Machine-learning estimates, not calculations

1. LaCuO3 (11-20) (R-3c)/YSi2 (10-10) (P6/mmm) stack: surrogate r²SCAN+rVV10 W_sep 3.25 J m-2
2. ScRh3 (100) (Pm-3m)/GeS (001) (Pnma) stack: surrogate r²SCAN+rVV10 (remark: this method failed a lab check: work of separation) W_sep 2.48 J m-2
3. R-3 Pd20Te7(01-12) on P4/mmm TiAl(001): surrogate r²SCAN+rVV10 W_sep 4.43 J m-2
4. WTe2 (001) (Pmn21)/ScPt (110) (Pm-3m) stack: surrogate r²SCAN+rVV10 W_sep 1.15 J m-2
5. Mg (0001) (P63/mmc)/ZnTe (111)B (F-43m) stack: surrogate r²SCAN+rVV10 (remark: this method failed a lab check: work of separation) W_sep 0.62 J m-2
6. P4/mmm TiAl(101) on Cmc21 Y3GaO6(110): surrogate r²SCAN+rVV10 (remark: this method failed a lab check: work of separation) W_sep 1.3 J m-2
7. YMg (100) (Pm-3m)/CaSe (100) (Fm-3m) stack: surrogate r²SCAN+rVV10 (remark: this method failed a lab check: work of separation) W_sep 0.82 J m-2
8. R-3m GeSb2Te4(0001) on I-42m Cu2ZnGeS4(001): surrogate r²SCAN+rVV10 W_sep 0.45 J m-2
9. HfTe2 (0001) (P-3m1)/NiTe2 (0001) (P-3m1) stack: surrogate r²SCAN+rVV10 W_sep 0.41 J m-2
10. CsBr (110) (Pm-3m)/KLaS2 (10-14) (R-3m) stack: surrogate r²SCAN+rVV10 W_sep 0.38 J m-2
11. NiGe (101) (Pnma)/C (0001) (P63/mmc) stack: surrogate r²SCAN+rVV10 W_sep 0.39 J m-2
12. Os (0001)/OsB2 (210): surrogate r²SCAN+rVV10 (remark: this method has passed no lab check, and failed one on pairs that react) W_sep 4.17 J m-2